formula; space group; case; theory; remark; result
Cl1 O2 Rb1 Se1; P2₁/m; (001) face; ML-r²SCAN; -; surface formation energy 0.14 J/m2
BaNi in contact with ZrO₂; -; -; ML-r²SCAN; "a learned potential made the glass; this method failed a lab check"; effective gate work function φm,eff 3.56 eV